Estimated by a model fitted to DFT

Compound  Method  Remark  Work of separation [J/m²]
Ta (100) (Im-3m)/BiGaO3 (001) (Pcca) interface  ML-predicted r2SCAN+rVV10  this method failed a lab check: work of separation  2.55
PbClF (001) (P4/nmm)/Cs2O (10-14) (R-3m) interface  ML-predicted r2SCAN+rVV10  -  0.37
YPt2 (111) (Fd-3m)/BeO (0001)B (P6_3mc) interface  ML-predicted r2SCAN+rVV10  this method failed a lab check: work of separation  2.91
VNi3 (001) (I4/mmm)/KLaO2 (10-14) (R-3m) interface  ML-predicted r2SCAN+rVV10  this method failed a lab check: work of separation  1.44
BaSe (100) (Fm-3m)/LaOBr (001) (P4/nmm) interface  ML-predicted r2SCAN+rVV10  -  0.24
Fe (110)/tetragonal zirconia-structured HfO2 (101) interface  ML-predicted r2SCAN+rVV10  this method failed a lab check: a work of adhesion's change between two substrates  1.75
InS (101) (Pnnm)/Li2PdO2 (001) (Immm) interface  ML-predicted r2SCAN+rVV10  -  0.54
Pd2Ge (10-10) (P-62m)/CuSe2 (010) (Pnnm) interface  ML-predicted r2SCAN+rVV10  -  1.41
Nb5N6 (0001) (P6_3/mcm)/BeO (10-10) (P6_3mc) interface  ML-predicted r2SCAN+rVV10  this method failed a lab check: work of separation  1.85
SrPd5 (0001) (P6/mmm)/RuO2 (101) (P4_2/mnm) interface  ML-predicted r2SCAN+rVV10  -  2.2
NiSi (001) (Pnma)/AuBr (001) (P4_2/ncm) interface  ML-predicted r2SCAN+rVV10  this method failed a lab check: work of separation  0.45
LaSe (100) (Fm-3m)/YGe (111) (Cmcm) interface  ML-predicted r2SCAN+rVV10  -  1.03
SrCu2O2 (101) (I4_1/amd)/Na2Se (111) (Fm-3m) interface  ML-predicted r2SCAN+rVV10  -  0.62
Pbcn V2C(010) on Im-3m Ta(100)  ML-predicted r2SCAN+rVV10  -  4.76
NiGe (001) (Pnma)/Sr (10-11) (P6_3/mmc) interface  ML-predicted r2SCAN+rVV10  -  2.13
Hf (10-11) (P6_3/mmc)/Pd4Se (100) (P-42_1c) interface  ML-predicted r2SCAN+rVV10  -  4.87
Co (111) (Fm-3m)/Nb3Si2 (111) (P4/mbm) interface  ML-predicted r2SCAN+rVV10  -  3.89
Fd-3m NdMg2(100) on Fm-3m TiN(100)  ML-predicted r2SCAN+rVV10  -  1.67
LaMg (100) (Pm-3m)/Th3N4 (0001) (R-3m) interface  ML-predicted r2SCAN+rVV10  this method failed a lab check: work of separation  1.6
ZrB2 (0001) (P6/mmm)/Nb2AlC (0001) (P6_3/mmc) interface  ML-predicted r2SCAN+rVV10  -  8.35
P63/mcm Y5Si3(10-10) on Fm-3m ZrN(100)  ML-predicted r2SCAN+rVV10  -  1.79
P-3m1 Hf2N2S(0001) on I4/mmm Ba2PbO4(112)  ML-predicted r2SCAN+rVV10  -  1.66
Ba2TiO4 (001) (P2_1/c)/NaLuS2 (10-14) (R-3m) interface  ML-predicted r2SCAN+rVV10  -  1.08
Cr (110)/Al-terminated AlB2 (0001) interface  ML-predicted r2SCAN+rVV10  this method has passed no lab check, and failed one on pairs that react  4.19